Predictions of a model fitted to DFT for materials that may not exist.

| Compound | Space group | Method | Remark | Estimated VBM–CBM gap [eV] |
|---|---|---|---|---|
| Ge₂Rb₂S₅ | R3, no. 146 | ML-HSE06 | - | 3.50 |
| FKO₁₀Si₄Sr₂ | P2₁/c, no. 14 | ML-HSE06 | - | 6.57 |
| Li₇P₃S₁₁ | P1̄, no. 2 | ML-HSE06 | - | 3.66 |
| CrO₆SbY | C2/c, no. 15 | ML-HSE06 | - | 2.47 |
| Cu₂ScSn₂V | Pmn2₁, no. 31 | ML-HSE06 | - | 0.03 |
| NdYIrO6 | C2/c | ML-HSE06 | 4f levels left out | 1.99 |
| ordered Sr₀.₅Ca₀.₅F₂ | Cmc2₁, no. 36 | ML-HSE06 | - | 8.71 |
| C₆H₁₆Cu₂N₂O₁₂ | P1̄, no. 2 | ML-HSE06 | - | 4.21 |